Machine-learning estimates, not calculations

Task: estimate the ML-estimated r2SCAN result for Mn_Si with a neighbouring V_Si in NiSi (orthorhombic).
Answer: migration barrier 1.72 eV

Q: What does ML-estimated r2SCAN give for N_int with charge -3 in SnO2 (rutile)?
A: The migration barrier is 1.38 eV.

Task: estimate the ML-predicted r2SCAN result for interstitially diffusing Cu with charge 0 in GaSb (zinc-blende).
Answer: migration barrier 0.25 eV

Task: estimate the ML-estimated r2SCAN result for vacancy-assisted S on Si sites (with V_Si) in charge state +2 in 3C-SiC.
Answer: energy barrier for diffusion (excluding formation) 6.25 eV

Task: estimate the estimated r2SCAN result for Te_N–V_N pair in TiN (rock-salt).
Answer: migration barrier 4.07 eV

Q: What does ML-estimated r2SCAN give for interstitially diffusing Br carrying total charge +1 in ZnS in F-43m (zinc-blende)?
A: The migration barrier is 0.65 eV.

Q: What does ML-predicted r2SCAN give for Pd_i carrying total charge +4 in monoclinic ZrO2?
A: The long-range migration barrier is 3.15 eV.

Task: estimate the estimated HSE06 result for interstitial Sb diffusion in AlN in P63mc (wurtzite, charge +1).
Answer: kinetic barrier to long-range diffusion 1.63 eV

Q: What does ML-estimated r2SCAN give for vacancy-mediated vanadium diffusion on the platinum sublattice in fcc Pt?
A: The migration barrier is 1.24 eV.

Q: What does ML-predicted r2SCAN give for interstitial W atoms with charge +6 in LaAlO3 (rhombohedral)?
A: The long-range migration barrier is 3.78 eV.

Q: What does ML-estimated HSE06 give for Te migration by the vacancy mechanism in HfSiO4 in I41/amd (zircon-type, on O's site, paired with a vacancy of O, charge 0)?
A: The long-range migration barrier is 4.36 eV.

Q: What does estimated r2SCAN give for Au_i in the +1 charge state in ZnTe in F-43m (zinc-blende)?
A: The migration barrier is 0.37 eV.

Q: What does ML-r2SCAN give for Fe_int^+1 in quartz-type GeO2?
A: The migration barrier is 0.21 eV.

Q: What does surrogate r2SCAN give for Fe on Ti moving with a neighbouring V_Ti in rock-salt TiC?
A: The migration barrier is 4.91 eV.

Q: What does ML-r2SCAN give for vacancy-assisted F on O sites (with V_O) in charge state +1 in rutile TiO2?
A: The kinetic barrier to long-range diffusion is 1.74 eV.

Task: estimate the surrogate r2SCAN result for Ru interstitial in the +4 charge state in zinc-blende ZnSe.
Answer: migration enthalpy 1.42 eV

Task: estimate the ML-HSE06 result for Fe substituting Ge and migrating via a Ge vacancy with charge -2 in Ge (diamond-cubic).
Answer: rate-limiting migration barrier 1.23 eV

Q: What does ML-HSE06 give for interstitial N in the -3 charge state in MgO (rock-salt)?
A: The migration energy is 2.04 eV.

Task: estimate the estimated r2SCAN result for Cl_O + V_O complex with charge +3 in Y3Al5O12 in Ia-3d (garnet).
Answer: energy barrier for diffusion (excluding formation) 1.84 eV

Task: estimate the surrogate r2SCAN result for the +1 state of Ta interstitial in rhombohedral YOF.
Answer: hopping barrier for long-range diffusion 2 eV

Q: What does ML-HSE06 give for the 0 state of the interstitial Al atom in Si2N2O in Cmc21 (orthorhombic)?
A: The rate-limiting migration barrier is 1.11 eV.

Q: What does ML-r2SCAN give for the +2 state of mobile interstitial Te in tetragonal SrTiO3?
A: The migration barrier is 1.25 eV.

Task: estimate the surrogate HSE06 result for C_N–V_N pair, q = 0 in Si3N4 (β-phase).
Answer: migration barrier 4.86 eV

Q: What does estimated r2SCAN give for W_i [+4] in bulk 2H-MoS2?
A: The kinetic barrier to long-range diffusion is 1.56 eV.

Q: What does ML-estimated r2SCAN give for Ta atom at an interstitial site [+5] in Sc2O3 in Ia-3 (bixbyite)?
A: The migration barrier is 2.54 eV.

Q: What does surrogate r2SCAN give for the Pd interstitial in charge state 0 in zinc-blende AlAs?
A: The migration enthalpy is 0.48 eV.

Task: estimate the ML-HSE06 result for O-site N with an adjacent O vacancy, q = +1 in HfO2 (monoclinic).
Answer: energy barrier for diffusion (excluding formation) 2.3 eV

Task: estimate the ML-r2SCAN result for vacancy-assisted Sb on C sites (with V_C) with charge -2 in diamond.
Answer: kinetic barrier to long-range diffusion 9.25 eV

Q: What does ML-r2SCAN give for vacancy-assisted B on Si sites (with V_Si) with charge +1 in silicon?
A: The migration barrier is 2.08 eV.

Task: estimate the ML-r2SCAN result for Cr migration by the interstitial mechanism in BeO in P63mc (wurtzite, charge 0).
Answer: migration barrier 1.06 eV

Task: estimate the ML-estimated r2SCAN result for Cu_N–V_N pair in ZrN in Fm-3m (rock-salt).
Answer: migration barrier 3.61 eV

Task: estimate the ML-estimated HSE06 result for the Lu interstitial in charge state +3 in SnO in P4/nmm (tetragonal).
Answer: activation energy for migration 1.14 eV